Estimated by a model fitted to DFT

compound & method & remark & result \\
\hline
Pmn21 WTe2(001) on F-43m BeSe(111)A & ML-r2SCAN+rVV10 & this method failed a lab check: work of separation & work of separation (WoS) 0.43 J m⁻² \\
NbO (100) (Pm$\bar{3}$m)/AuSn$_{4}$ (010) (Ccce) interface & ML-r2SCAN+rVV10 & - & work of separation (WoS) 2.06 J m⁻² \\
GaF$_{3}$ (10$\bar{1}$4) (R$\bar{3}$c)/KI (110) (Fm$\bar{3}$m) interface & ML-r2SCAN+rVV10 & - & work of separation (WoS) 0.67 J m⁻² \\
TiAl (101) bonded to WO$_{2}$ (100) (tugarinovite type) & ML-r2SCAN+rVV10 & this method has passed no lab check, and failed one on pairs that react & interfacial cleavage energy 2.48 J m⁻² \\
Pt$_{3}$Sn (111) bonded to ZrSiO$_{4}$ (101) (zircon type) & ML-r2SCAN+rVV10 & this method failed a lab check: a work of adhesion's change between two substrates & interfacial cleavage energy 1.3 J m⁻² \\
Ni$_{3}$Si (100) (Pm$\bar{3}$m)/Gd$_{3}$BiO$_{3}$ (20$\bar{1}$) (C2/m) interface & ML-r2SCAN+rVV10 & this method failed a lab check: work of separation & work of separation (WoS) 2.85 J m⁻² \\
Ir$_{4}$Si$_{5}$ (001) (P2$_{1}$/m)/PbZrO$_{3}$ (011) (Pbam) interface & ML-r2SCAN+rVV10 & this method failed a lab check: work of separation & work of separation (WoS) 2.29 J m⁻² \\
F-43m SiC(110) on Fm-3m NaBr(110) & ML-r2SCAN+rVV10 & - & work of separation (WoS) 0.85 J m⁻² \\